Estimates for ideal, clean interfaces

I4/mcm Ir3Si(001) on R3m NiS(11-20) by ML-r2SCAN+rVV10 → work of separation 2.7 J/m²
Zr2Si(001) with a V5Si3(100) overlayer by ML-r2SCAN+rVV10 → work of separation 4.4 J/m²
rhombohedral LaAlO3(0001) with a CaAl4O7(100) overlayer by ML-r2SCAN+rVV10 → work of separation 2 J/m²
Fm-3m Co2MnSn(111) on Pmn21 Cu2CdSiS4(010) by ML-r2SCAN+rVV10 (remark: this method failed a lab check: work of separation) → work of separation 1.9 J/m²